Estimates for ideal, clean interfaces

compound	functional	remark	result
C2/m Ni3Sn4(20-1) on P-3m1 Pr2O2S(0001)	ML-r²SCAN+rVV10	this method failed a lab check: work of separation	ideal work of separation (W_sep) 0.92 J m⁻²
P-6m2 WC(11-20) on Cmcm Ca3VN3(001)	ML-r²SCAN+rVV10	this method failed a lab check: work of separation	ideal work of separation (W_sep) 2.63 J m⁻²
Fm-3m NbC(100) on F-43m BeS(100)	ML-r²SCAN+rVV10	this method failed a lab check: work of separation	ideal work of separation (W_sep) 1.09 J m⁻²
Ag3Sn(001) with a TiTc(111) overlayer	ML-r²SCAN+rVV10	-	ideal work of separation (W_sep) 3.07 J m⁻²
Hf3Ge2(100) with a LiPb(10-11) overlayer	ML-r²SCAN+rVV10	-	ideal work of separation (W_sep) 2.21 J m⁻²
Al4C3(0001) with a LaCu2(10-10) overlayer	ML-r²SCAN+rVV10	this method failed a lab check: work of separation	ideal work of separation (W_sep) 1.66 J m⁻²
Fe(110) with a FeNi(101) overlayer	ML-r²SCAN+rVV10	-	ideal work of separation (W_sep) 4.94 J m⁻²
Pnma Ni3B(001) on P63/mmc TiSe(10-10)	ML-r²SCAN+rVV10	-	ideal work of separation (W_sep) 2.73 J m⁻²
LaPb3(100) with a GdSb(100) overlayer	ML-r²SCAN+rVV10	-	ideal work of separation (W_sep) 1.21 J m⁻²
Immm Ti3B4(001) on Fm-3m Ag(111)	ML-r²SCAN+rVV10	-	ideal work of separation (W_sep) 2.39 J m⁻²
CuS2(110) with a VB2(10-11) overlayer	ML-r²SCAN+rVV10	-	ideal work of separation (W_sep) 1.85 J m⁻²
Cu(001)–Sn-terminated SrSnO3(010) interface	ML-r²SCAN+rVV10	this method failed a lab check: a work of adhesion's change between two substrates	separation work 1.7 J m⁻²
K2PdCl6(111) with a HfTe2(0001) overlayer	ML-r²SCAN+rVV10	this method failed a lab check: work of separation	ideal work of separation (W_sep) 0.26 J m⁻²
TiC(100) with a Be(0001) overlayer	ML-r²SCAN+rVV10	-	ideal work of separation (W_sep) 2.55 J m⁻²
Zr2InN(10-10) with a Hf5Al3N(10-11) overlayer	ML-r²SCAN+rVV10	-	ideal work of separation (W_sep) 1.9 J m⁻²
Cs2P3(111) with a LiZn(100) overlayer	ML-r²SCAN+rVV10	this method failed a lab check: work of separation	ideal work of separation (W_sep) 0.44 J m⁻²
BeS(111)B with a Lu(0001) overlayer	ML-r²SCAN+rVV10	this method failed a lab check: work of separation	ideal work of separation (W_sep) 2 J m⁻²
Al4C3(0001) with a Co2FeGa(100) overlayer	ML-r²SCAN+rVV10	this method failed a lab check: work of separation	ideal work of separation (W_sep) 2.56 J m⁻²
HfSi2(001) with a β-MoTe2(001) overlayer	ML-r²SCAN+rVV10	-	ideal work of separation (W_sep) 0.63 J m⁻²
Cs2HgO2(110) with a WSi2(110) overlayer	ML-r²SCAN+rVV10	this method failed a lab check: work of separation	ideal work of separation (W_sep) 1.43 J m⁻²
V(110) on MoO2(010) (tugarinovite structure)	ML-r²SCAN+rVV10	this method has passed no lab check, and failed one on pairs that react	separation work 4.65 J m⁻²
Ru4Si3(010) with a Cu(111) overlayer	ML-r²SCAN+rVV10	-	ideal work of separation (W_sep) 3.53 J m⁻²
WSi2(110) with an Er(0001) overlayer	ML-r²SCAN+rVV10	-	ideal work of separation (W_sep) 3.73 J m⁻²
YSi(111) with a TaAs2(20-1) overlayer	ML-r²SCAN+rVV10	-	ideal work of separation (W_sep) 2.29 J m⁻²
CaZnF4(112) with a Ni(111) overlayer	ML-r²SCAN+rVV10	this method failed a lab check: work of separation	ideal work of separation (W_sep) 0.93 J m⁻²
BiGaO3(001) with an Ir2P(110) overlayer	ML-r²SCAN+rVV10	this method failed a lab check: work of separation	ideal work of separation (W_sep) 1.08 J m⁻²
NaHoS2(10-11) with a HfIr3(100) overlayer	ML-r²SCAN+rVV10	this method failed a lab check: work of separation	ideal work of separation (W_sep) 1.96 J m⁻²
NbIr(100) with a MoP2(010) overlayer	ML-r²SCAN+rVV10	-	ideal work of separation (W_sep) 3.27 J m⁻²
Ga(001) with a Ni3N(0001) overlayer	ML-r²SCAN+rVV10	-	ideal work of separation (W_sep) 3.55 J m⁻²
Ba3SiO5(112) with a BaPd(111) overlayer	ML-r²SCAN+rVV10	this method failed a lab check: work of separation	ideal work of separation (W_sep) 1.01 J m⁻²
P2O5(100) with a Hf3Si2(110) overlayer	ML-r²SCAN+rVV10	this method failed a lab check: work of separation	ideal work of separation (W_sep) 1 J m⁻²
Fm-3m ScSe(100) on P63/mmc Zr2InN(0001)	ML-r²SCAN+rVV10	-	ideal work of separation (W_sep) 2.16 J m⁻²